Machine-learning estimates, not calculations

compound  method  remark  work of separation [J/m²]
Ir(001)/wolframite-structured InTaO4(−111)  ML-estimated r2SCAN+rVV10  this method failed a lab check: a work of adhesion's change between two substrates  1.81
Fm-3m Cu(100) on Pbca HfO2(010)  ML-estimated r2SCAN+rVV10  this method failed a lab check: work of separation  1.47
Pnma Ru4Si3(010) on P41212 SiO2(101)  ML-estimated r2SCAN+rVV10  this method failed a lab check: work of separation  2.19
Pm-3n V3Ge(110) on Fd-3m Si(110)  ML-estimated r2SCAN+rVV10  this method failed a lab check: work of separation  4.93
tetragonal FeNi(101)/hexagonal CdSe(0001)A interface  ML-estimated r2SCAN+rVV10  this method failed a lab check: work of separation  1.5
cubic BaO(100)/monoclinic InGa3N4(010) [wurtzite (11-20)] interface  ML-estimated r2SCAN+rVV10  -  1.7
α-GaF3(10-14)/orthorhombic LaFeO3(100) interface  ML-estimated r2SCAN+rVV10  -  1.69
rhombohedral Y2C(0001)/rhombohedral NaBiO3(0001) interface  ML-estimated r2SCAN+rVV10  this method failed a lab check: work of separation  6.61
hexagonal LaCu2(0001)/hexagonal SrCuAs(0001) interface  ML-estimated r2SCAN+rVV10  this method failed a lab check: work of separation  1.17
cubic HfN(100)/orthorhombic BaPd(111) interface  ML-estimated r2SCAN+rVV10  -  1.37
rhombohedral Ti8C5(01-12)/cubic CaTe(100) interface  ML-estimated r2SCAN+rVV10  this method failed a lab check: work of separation  1.01
P63/mmc Ti3SiC2(0001) on C2/m BiS2(110)  ML-estimated r2SCAN+rVV10  this method failed a lab check: work of separation  4.25
tetragonal SrTiN2(001)/rhombohedral NaYS2(10-14) interface  ML-estimated r2SCAN+rVV10  -  1.41
orthorhombic Ru2Si(001)/tetragonal ZnCN2(110) interface  ML-estimated r2SCAN+rVV10  this method failed a lab check: work of separation  1.14
Fd-3m NdPt2(110) on Pm-3n Nb3Te(110)  ML-estimated r2SCAN+rVV10  -  4.33
hexagonal MoN(11-20)/orthorhombic BiNbO4(010) interface  ML-estimated r2SCAN+rVV10  this method failed a lab check: work of separation  1.86
Ima2 Ca2Al2O5(010) on P42/mmc PtS(101)  ML-estimated r2SCAN+rVV10  -  1.36
cubic LaNi2(110)/cubic LaRh2(110) interface  ML-estimated r2SCAN+rVV10  -  3.71
rhombohedral GeTe(11-20)/tetragonal Li2CN2(101) interface  ML-estimated r2SCAN+rVV10  -  0.32
orthorhombic Rh2S3(100)/orthorhombic Zn2SnO4(001) [spinel (100)] interface  ML-estimated r2SCAN+rVV10  -  1.11
hexagonal Be(0001)/cubic ScSb(100) interface  ML-estimated r2SCAN+rVV10  -  1.44
inverse perovskite Ti3AlN(110)/Mn5Si3-type Ti5Si3(10-10) interface  ML-estimated r2SCAN+rVV10  -  4.5
cubic LuRh2(100)/orthorhombic YSi(001) interface  ML-estimated r2SCAN+rVV10  -  3.21
tetragonal NbRu(101)/trigonal SiTe2(10-10) interface  ML-estimated r2SCAN+rVV10  -  2.46
CuZn(110)/orthorhombic perovskite-structured LaScO3(010)  ML-estimated r2SCAN+rVV10  this method failed a lab check: a work of adhesion's change between two substrates  1.37
V(110)/C40-structured NbSi2(11−21)  ML-estimated r2SCAN+rVV10  this method has passed no lab check, and failed one on pairs that react  4.69
fcc Cu(111)/tetragonal GeO2(101) interface  ML-estimated r2SCAN+rVV10  this method failed a lab check: work of separation  1.52
body-centered cubic Nb(110)/rhombohedral Cs2O(10-14) interface  ML-estimated r2SCAN+rVV10  this method failed a lab check: work of separation  1.42
Cmcm YGe3(010) on P4/nmm AgLaOS(102)  ML-estimated r2SCAN+rVV10  this method failed a lab check: work of separation  1.7
rhombohedral Pt2Te3(0001)/hexagonal Hf3Al3C5(0001) interface  ML-estimated r2SCAN+rVV10  -  1.6
body-centered cubic Li(110)/rhombohedral Sr2NI(0001) interface  ML-estimated r2SCAN+rVV10  this method failed a lab check: work of separation  0.42
tetragonal NbP(001)/cubic CdS(110) interface  ML-estimated r2SCAN+rVV10  this method failed a lab check: work of separation  2.26